Surrogate-model predictions

Task: estimate the ML-predicted HSE result for a Ga–Ca defect pair (Ga_Zn–Ca_Zn) in monoclinic ZnGaInO4 (P2/m) (ordered mixed crystal).
Answer: association energy (Ca_Zn^{0} + Ga_Zn^{+} → (Ca_Zn-Ga_Zn)^{+}, > 0 is attractive) 0.06 eV